Estimated by a model fitted to DFT

According to ML-estimated HSE06, In on C's site next to Ni on Si's site in 4H-SiC (space group P63mc) (remark: shallow levels aren't counted) has a double donor level (1+/2+) above Ev of 0.21 eV.
According to ML-estimated HSE06, substitutional indium on the zirconium site adjacent to substitutional lithium on the zirconium site in baddeleyite (ZrO₂) (remark: shallow levels aren't counted) has a donor level (0/1+) above Ev of 0.6 eV.
According to surrogate HSE06, substitutional carbon on the nitrogen site adjacent to substitutional magnesium on the silicon site in β-Si₃N₄ (remark: shallow levels aren't counted) has a double acceptor level (2−/1−) above Ev of 2.71 eV.
At the ML-estimated HSE06 level, an oxygen monovacancy adjacent to an interstitial nitrogen atom in α-quartz SiO₂ (space group P3₂21) (remark: shallow levels aren't counted) shows an acceptor level (1−/0) above Ev of 5.5 eV.
According to ML-HSE06, substitutional silver adjacent to substitutional lanthanum in Ge (remark: shallow levels aren't counted) has a double acceptor level (2−/1−) above Ev of 0.64 eV.
At the surrogate HSE06 level, an interstitial chromium atom adjacent to an interstitial hydrogen atom in hexagonal La₂O₃ (space group P-3m1) (remark: shallow levels aren't counted) shows a double acceptor level (2−/1−) above Ev of 4.95 eV.
At the ML-estimated HSE06 level, substitutional scandium on the hafnium site adjacent to an interstitial vanadium atom in polar orthorhombic HfO₂ (space group Pca2₁) (remark: shallow levels aren't counted) shows an acceptor level (1−/0) above Ev of 4.44 eV.
According to estimated HSE06, an interstitial chromium atom adjacent to an interstitial oxygen atom in Si (remark: shallow levels aren't counted) has a donor level (0/1+) above Ev of 1.13 eV.
According to ML-estimated HSE06, substitutional lutetium adjacent to substitutional tin in diamond (C) (remark: shallow levels aren't counted) has a donor level (0/1+) above Ev of 3.61 eV.
At the ML-HSE06 level, substitutional sodium on the zirconium site adjacent to substitutional titanium on the hafnium site in ordered Hf₀.₅Zr₀.₅O₂ (space group Pc) (atomically ordered alloy) (remark: shallow levels aren't counted) shows a transition level (3−/1−) above Ev of 1.65 eV.
According to estimated HSE06, substitutional indium on the aluminum site adjacent to substitutional lithium on the aluminum site in α-Al₂O₃ (remark: shallow levels aren't counted) has a donor level (0/1+) above Ev of 0.75 eV.
At the ML-HSE06 level, Si on O's site next to Sn on Ga's site in beta-Ga2O3 (space group C2/m) (remark: shallow levels aren't counted) shows an acceptor level (1−/0) above Ev of 3.08 eV.